Approximate values from a learned model for possibly hypothetical materials.

| crystal | method | remark | modulus of elasticity [GPa] |
|---|---|---|---|
| amorphous As25Sn16Te59 | ML-r2SCAN+rVV10 | a learned potential made the glass | 22.0 |
| amorphous Ti43Al32Hf25 oxide | ML-r2SCAN+rVV10 | a learned potential made the glass | 141 |